Estimates from a network trained on simulations for real and hypothetical materials:

compound	symmetry	functional	width of hyperbolic range [eV]
LaScPd6	P4/mmm, tetragonal	ML-r2SCAN	0.000
Y16Zr8Sn2Se3S3	P-4m2	ML-r2SCAN	0.000